Estimates, from a fitted model

# ML-estimated room-temperature thermal conductivity [W/(cm K)]; ML-estimated Debye temperature [kelvins]; ML-estimated shear modulus [GPa]
Na6RhCl9: 0.009 240 10.9
Ca4GdB3Se10: 0.010 230 17.8
Y2Si1.6Sn0.4O7: 0.026 570 71
Zr0.6Ti0.4Te2 (P-3m1): 0.031 180 19.4
MnCdBi: 0.048 160 18.9
As11Au3: 0.025 230 29.3
CrSnTe3 (R-3): 0.012 180 16.8
LaCS3F: 0.015 260 18.5